# Values estimated by a neural network for possibly hypothetical materials (not first-principles results)

Compound & Symmetry & System & Method & Remark & Result \\
\hline
MnZnSiAsO$_{6}$ & No. 15 & - & ML-r2SCAN+U and HSE06 & - & high-frequency dielectric constant 3.24 \\
LaGaO$_{3}$/SrSnO$_{3}$ interface, strained to KTa$_{0.25}$Nb$_{0.75}$O$_{3}$ (001) & - & - & an ML model of a dielectric-dependent hybrid + SOC & this method failed a lab check & valence band step from SrSnO$_{3}$ to LaGaO$_{3}$ 0.69 eV \\
RbNa$_{2}$Ni$_{2}$O$_{4}$ & No. 137 & - & ML-r2SCAN+U & - & estimated band-gap energy 1.00 eV \\
Pb(111) [Fm$\bar{3}$m] deposited on AlTi$_{4}$N$_{3}$(0001) [P6$_{3}$/mmc] & - & - & ML-r2SCAN+rVV10 & this method failed a lab check & ideal work of separation 2.78 J/m2 \\
Mg$_{2}$Ge$_{3}$O$_{8}$ & No. 186 & - & ML-r2SCAN+U & - & valence-band hole effective mass 7.7 m0 \\
Ho$_{3}$Al$_{3}$Zn$_{2}$Pd$_{13}$ & No. 10 & - & ML-r²SCAN & - & formation enthalpy -0.84 eV atom⁻¹ \\
BaRa$_{2}$Ge$_{3}$O$_{9}$(010) surface & No. 2 & from the bulk band edges & ML-HSE & - & ionization potential 6.52 eV \\
β-In$_{0.5}$Ga$_{1.5}$O$_{3}$/β-AlIn$_{0.25}$Ga$_{0.75}$O$_{3}$ interface, strained to β-Al$_{0.5}$Ga$_{1.5}$O$_{3}$ (001) & - & - & an ML model of a dielectric-dependent hybrid + SOC & this method failed a lab check & valence band step from β-AlIn$_{0.25}$Ga$_{0.75}$O$_{3}$ to β-In$_{0.5}$Ga$_{1.5}$O$_{3}$ 0.31 eV \\